Cs2CaYbP2 in P-4m2 by ML-r2SCAN+rVV10 -> predicted band gap 0.1 eV
Ba2MnZrS5 in Cmc21, (310)-oriented surface, from the bulk band edges by ML-HSE06 -> ionization potential 5.6 eV
Cs3AuGe4 in Pmmn by ML-r²SCAN -> mean lattice thermal conductivity with one isotope of each element at 300 K by the Boltzmann equation in r2SCAN 0.4 W/(m K)
film of Ni2B on CdZnTe2(110) by ML-r²SCAN -> interface energy 1.4 J/m²
CaCuP4O12 in C2/c by ML-r2SCAN+U (remark: without LO-TO splitting) -> top optical phonon 1341 cm⁻¹
Ce3ZrPH4N3 in P4/nmm by ML-r²SCAN -> bulk modulus 107 GPa
V6Mn7 in R-3m by ML-r²SCAN -> energy of formation 0.0 eV per atom
V(110)/Sc2Si2O7(111) interface by ML-r2SCAN+rVV10 with HSE06 band edges -> electron barrier 1.8 eV
amorphous Fe60B20Ta20 by ML-r²SCAN (remark: a learned potential made the glass; the modulus is about 15% above a fully relaxed glass's) -> Young's modulus 179 GPa
Zr4C2O3 in P-1 by ML-r²SCAN -> resistivity at 300 K 37 μΩ cm
Na2Pb3Br8 in C2/m by ML-r2SCAN+rVV10 -> predicted band gap 3.4 eV
Ba2Pd3O8 in C2/m by ML-r2SCANh -> static permittivity 11
crystalline ScTaN2 on top of amorphous HfO2 by ML-r²SCAN (remark: a learned potential made the glass) -> unrelaxed work of separation 2.2 J/m²
Sb15Te2Se16Br15 in P1, (30-2)-oriented surface by ML-r2SCAN+rVV10 -> surface energy 0.2 J/m²
GaN covered by amorphous Be0.7Ta0.3O1.45 by ML-r2SCAN with hybrid band edges (remark: a learned potential made the glass; this method failed a lab check) -> electron barrier 1.9 eV
U3Cu3Ga8 in Immm, (001)-oriented surface by ML-r²SCAN -> surface energy 1.3 J/m²